Sr$_{3}$Ir$_{4}$Zn$_{4}$ intermetallic (I-43m, No. 217) by ML-r2SCAN => Im(ε) at 633 nm 19.7
C5 Ge1 Nb4 Ti1 (P3m1, No. 156) by ML-r2SCAN => Im(ε) at 633 nm 20.2
Ca2NiInRh (P4/mmm) by ML-r2SCAN => Im(ε) at 633 nm 13.8
Hf$_{5}$In$_{2}$Bi$_{2}$ intermetallic (Cmce, No. 64) by ML-r2SCAN => Im(ε) at 633 nm 17.8
Au3SrZn4 (Pmmm) by ML-r2SCAN => Im(ε) at 633 nm 12.9
C2 Ca4 Ge1 O1 (P-6m2, No. 187) by ML-r2SCAN => Im(ε) at 633 nm 5.9
InC$_{2}$ (indium carbide) (Immm, No. 71) by ML-r2SCAN => Im(ε) at 633 nm 3.5
Al6 Cr2 O1 W3 (C2/m, No. 12) by ML-r2SCAN => Im(ε) at 633 nm 23.7
MgNi4S8 (F-43m) by ML-r2SCAN => Im(ε) at 633 nm 14.9
ScPdCu$_{2}$ intermetallic (Pmmn, No. 59) by ML-r2SCAN => Im(ε) at 633 nm 14.4
Ca$_{3}$Sc$_{3}$Au$_{2}$ intermetallic (P-62m, No. 189) by ML-r2SCAN => Im(ε) at 633 nm 11.8
C3 O4 Pb2 Zr3 (P6$_{3}$/mmc, No. 194) by ML-r2SCAN => Im(ε) at 633 nm 5.8
LaSc2TaMn2O12 (Cmc21) by ML-r2SCAN => Im(ε) at 633 nm 1.4
SrIrZn$_{3}$ intermetallic (C2/m, No. 12) by ML-r2SCAN => Im(ε) at 633 nm 15.1
Fe$_{4}$CoPd$_{3}$ intermetallic (Pm, No. 6) by ML-r2SCAN => Im(ε) at 633 nm 24.2
C1 Li6 N1 Sn2 (P2$_{1}$/m, No. 11) by ML-r2SCAN => Im(ε) at 633 nm 8.0
Ca2 Co1 Ge3 In3 Ir4 (Pmmm, No. 47) by ML-r2SCAN => Im(ε) at 633 nm 15.3
PtCu3Pd2 (Cmmm) by ML-r2SCAN => Im(ε) at 633 nm 18.8
CaLaIr2Ga (Imm2) by ML-r2SCAN => Im(ε) at 633 nm 14.3
FeNiPt intermetallic (Imm2, No. 44) by ML-r2SCAN => Im(ε) at 633 nm 30.8
CuPd$_{2}$S$_{4}$ (copper palladium sulfide) (Cmmm, No. 65) by ML-r2SCAN => Im(ε) at 633 nm 21.2
Mg$_{2}$Pd$_{4}$As$_{3}$ (magnesium palladium arsenide) (I-4m2, No. 119) by ML-r2SCAN => Im(ε) at 633 nm 15.2
Ag3 Se4 Te2 (R3m, No. 160) by ML-r2SCAN+rVV10 => Im(ε) at 633 nm 11.8
Bi1 C2 Lu4 (R-3m, No. 166) by ML-r2SCAN => Im(ε) at 633 nm 12.8